* amorphous SiO₂/HfO₂ interface modified by an oxide layer of 75 at.% La and 25 at.% Sc on a cation basis: ML-DFT (r2SCAN) (remark: a learned potential made the glass; this method failed a lab check; the HfO2 is largely crystalline) threshold shift -0.540 V
* amorphous SiO₂/HfO₂ interface modified by an oxide layer of 75 at.% Zr and 25 at.% V on a cation basis: ML-DFT (r2SCAN) (remark: a learned potential made the glass; this method failed a lab check; the HfO2 is largely crystalline) threshold shift -0.144 V
* amorphous SiO₂/HfO₂ interface modified by an oxide layer of 50 at.% Ca and 50 at.% Ti on a cation basis: ML-DFT (r2SCAN) (remark: a learned potential made the glass; this method failed a lab check; the HfO2 is largely crystalline) threshold shift -0.442 V
* amorphous SiO2/HfO2 with an oxide layer of 75% Ti and 25% Y: ML-DFT (r2SCAN) (remark: a learned potential made the glass; this method failed a lab check; the HfO2 is largely crystalline) threshold shift -0.119 V
* amorphous SiO₂/HfO₂ interface with 10.9×10¹⁴ cations per cm² (50% Al, 50% La) added as an oxide layer: ML-DFT (r2SCAN) (remark: a learned potential made the glass; this method failed a lab check; the HfO2 is largely crystalline) threshold shift -0.351 V
* amorphous SiO₂/HfO₂ interface modified by an oxide layer of 75 at.% Ta and 25 at.% Sn on a cation basis: ML-DFT (r2SCAN) (remark: a learned potential made the glass; this method failed a lab check; the HfO2 is largely crystalline) threshold shift -0.218 V
* amorphous SiO₂/HfO₂ interface modified by an oxide layer of 75 at.% Po and 25 at.% Ba on a cation basis: ML-DFT (r2SCAN) (remark: a learned potential made the glass; this method failed a lab check; the HfO2 is largely crystalline) threshold shift -1.049 V
* amorphous SiO₂/HfO₂ interface modified by an oxide layer of 50 at.% Ti and 50 at.% Y on a cation basis: ML-DFT (r2SCAN) (remark: a learned potential made the glass; this method failed a lab check; the HfO2 is largely crystalline) threshold shift -0.182 V
* amorphous SiO₂/HfO₂ interface modified by an oxide layer of 75 at.% Sc and 25 at.% Mg on a cation basis: ML-DFT (r2SCAN) (remark: a learned potential made the glass; this method failed a lab check; the HfO2 is largely crystalline) threshold shift -0.185 V
* amorphous SiO₂/HfO₂ interface modified by an oxide layer of 75 at.% V and 25 at.% Rb on a cation basis: ML-DFT (r2SCAN) (remark: a learned potential made the glass; this method failed a lab check; the HfO2 is largely crystalline) threshold shift -0.885 V
* amorphous SiO₂/HfO₂ interface modified by an oxide layer of 75 at.% Ho and 25 at.% Na on a cation basis: ML-DFT (r2SCAN) (remark: a learned potential made the glass; this method failed a lab check; the HfO2 is largely crystalline) threshold shift -0.773 V
* amorphous SiO₂/HfO₂ interface modified by an oxide layer of 50 at.% Sr and 50 at.% Ti on a cation basis: ML-DFT (r2SCAN) (remark: a learned potential made the glass; this method failed a lab check; the HfO2 is largely crystalline) threshold shift -0.628 V
* amorphous SiO₂/HfO₂ interface modified by an oxide layer of 50 at.% Pr and 50 at.% Te on a cation basis: ML-DFT (r2SCAN) (remark: a learned potential made the glass; this method failed a lab check; the HfO2 is largely crystalline) threshold shift -0.595 V
* amorphous SiO₂/HfO₂ interface modified by an oxide layer of 75 at.% Dy and 25 at.% Tm on a cation basis: ML-DFT (r2SCAN) (remark: a learned potential made the glass; this method failed a lab check; the HfO2 is largely crystalline) threshold shift -0.350 V
* amorphous SiO₂/HfO₂ interface modified by an oxide layer of 75 at.% Cs and 25 at.% Ce on a cation basis: ML-DFT (r2SCAN) (remark: a learned potential made the glass; this method failed a lab check; the HfO2 is largely crystalline) threshold shift -1.641 V
* amorphous SiO₂/HfO₂ interface modified by an oxide layer of 50 at.% Ce and 50 at.% P on a cation basis: ML-DFT (r2SCAN) (remark: a learned potential made the glass; this method failed a lab check; the HfO2 is largely crystalline) threshold shift -0.584 V
* amorphous SiO2/HfO2 with an oxide layer of 50% B and 50% Pa: ML-DFT (r2SCAN) (remark: a learned potential made the glass; this method failed a lab check; the HfO2 is largely crystalline) threshold shift -0.238 V
* amorphous SiO2/HfO2 with an oxide layer of 75% Ta and 25% Hg: ML-DFT (r2SCAN) (remark: a learned potential made the glass; this method failed a lab check; the HfO2 is largely crystalline) threshold shift -0.520 V
* amorphous SiO₂/HfO₂ interface modified by an oxide layer of 75 at.% Y and 25 at.% Gd on a cation basis: ML-DFT (r2SCAN) (remark: a learned potential made the glass; this method failed a lab check; the HfO2 is largely crystalline) threshold shift -0.410 V
* a-SiO₂/a-HfO₂ (Nb oxide layer): ML-DFT (r2SCAN) (remark: a learned potential made the glass; this method failed a lab check; the HfO2 is largely crystalline) threshold shift -0.238 V
* amorphous SiO2/HfO2 with an oxide layer of 75% Sn and 25% Ge: ML-DFT (r2SCAN) (remark: a learned potential made the glass; this method failed a lab check; the HfO2 is largely crystalline) threshold shift -0.036 V
* amorphous SiO₂/HfO₂ interface modified by an oxide layer of 75 at.% Y and 25 at.% Eu on a cation basis: ML-DFT (r2SCAN) (remark: a learned potential made the glass; this method failed a lab check; the HfO2 is largely crystalline) threshold shift -0.406 V
* amorphous SiO2/HfO2 with an oxide layer of 75% Zr and 25% P: ML-DFT (r2SCAN) (remark: a learned potential made the glass; this method failed a lab check; the HfO2 is largely crystalline) threshold shift -0.179 V
* amorphous SiO₂/HfO₂ interface modified by an oxide layer of 75 at.% Sn and 25 at.% Rb on a cation basis: ML-DFT (r2SCAN) (remark: a learned potential made the glass; this method failed a lab check; the HfO2 is largely crystalline) threshold shift -0.588 V
* amorphous SiO2/HfO2 with an oxide layer of 75% Na and 25% Ge: ML-DFT (r2SCAN) (remark: a learned potential made the glass; this method failed a lab check; the HfO2 is largely crystalline) threshold shift -1.225 V
* amorphous SiO2/HfO2 with an oxide layer of 50% La and 50% Ce: ML-DFT (r2SCAN) (remark: a learned potential made the glass; this method failed a lab check; the HfO2 is largely crystalline) threshold shift -0.543 V
* amorphous SiO₂/HfO₂ interface modified by an oxide layer of 50 at.% B and 50 at.% Sc on a cation basis: ML-DFT (r2SCAN) (remark: a learned potential made the glass; this method failed a lab check; the HfO2 is largely crystalline) threshold shift -0.173 V
* amorphous SiO2/HfO2 with an oxide layer of U, at 3.6×10¹⁴ cations/cm²: ML-DFT (r2SCAN) (remark: a learned potential made the glass; this method failed a lab check; the HfO2 is largely crystalline) threshold shift -0.257 V
* amorphous SiO₂/HfO₂ interface modified by an oxide layer of 75 at.% Rb and 25 at.% U on a cation basis: ML-DFT (r2SCAN) (remark: a learned potential made the glass; this method failed a lab check; the HfO2 is largely crystalline) threshold shift -1.337 V
* amorphous SiO₂/HfO₂ interface modified by an oxide layer of 75 at.% Ti and 25 at.% La on a cation basis: ML-DFT (r2SCAN) (remark: a learned potential made the glass; this method failed a lab check; the HfO2 is largely crystalline) threshold shift -0.219 V
* amorphous SiO₂/HfO₂ interface modified by an oxide layer of 75 at.% B and 25 at.% Be on a cation basis: ML-DFT (r2SCAN) (remark: a learned potential made the glass; this method failed a lab check; the HfO2 is largely crystalline) threshold shift -0.054 V
* amorphous SiO₂/HfO₂ interface modified by an oxide layer of 75 at.% Mg and 25 at.% Ta on a cation basis: ML-DFT (r2SCAN) (remark: a learned potential made the glass; this method failed a lab check; the HfO2 is largely crystalline) threshold shift -0.256 V